ML-DFT (PBEsol) predicts that RuCo3Ni3B3 [P63mc] has a formation enthalpy of -0.3 eV per atom.
ML-r2SCAN meta-GGA gives RuW3Co4 [Fdd2, #43] a formation enthalpy of 0.1 eV per atom.
ML-r2SCAN+rVV10 predicts that In12S25 [P21/m] has a formation enthalpy of -0.6 eV per atom.
ML-r2SCAN meta-GGA predicts that NbPtMg [Cmcm, #63] has a formation enthalpy of -0.6 eV per atom.
ML-r2SCAN meta-GGA gives HfN3 [I4/mmm, #139] a formation enthalpy of -0.7 eV per atom.
ML-r2SCAN meta-GGA gives ordered Sr0.125Ca0.875Hf2Mg0.125Zn0.875N4 [P-1, #2] a formation enthalpy of -1.5 eV per atom.
ML-r2SCAN meta-GGA predicts that TiVMo14 [Cmmm] has a formation enthalpy of -0.1 eV per atom.
ML-r2SCAN meta-GGA predicts that ordered GeSe0.875S0.125 [P-1, #2] has a formation enthalpy of -0.2 eV per atom.
ML-r2SCAN meta-GGA predicts that NaErP4O12 [P2_1/c, #14] has a formation enthalpy of -2.7 eV per atom.
ML-r2SCAN meta-GGA predicts that Ti3Ta2Mn3 [Immm] has a formation enthalpy of 0.0 eV per atom.
ML-r2SCAN+rVV10 gives Rb2PuTe3 [C2/m, #12] a formation enthalpy of -1.3 eV per atom.
ML-r2SCAN+rVV10 gives ReSn6W18S43 [Pm-3m, #221] a formation enthalpy of -0.7 eV per atom.